Machine-learning estimates, not calculations

Fd-3m YRh2(100) on Im-3m Cr(111); ML-estimated r2SCAN+rVV10; ideal work of separation 3.9 J/m²
face-centered cubic Au (110)/hexagonal V$_2$AlC (0001); ML-estimated r2SCAN+rVV10; ideal work of separation 3.5 J/m²